ML-r²SCAN+rVV10 gives Tl2YNpI8 (P2/m) a m_h* of 4.0 m₀.
ML-DFT (r2SCAN) gives Na2TaNbN4 (P2/m) a m_h* of 0.55 m₀.
ML-r²SCAN+rVV10 gives Pr₂Pb₃Br₆Cl₁₂ (P1) a m_h* of 4.9 m₀.
ML-DFT (r2SCAN) predicts that Eu₂SiO₄(CO₃) (P1̄) has a m_h* of 7.0 m₀.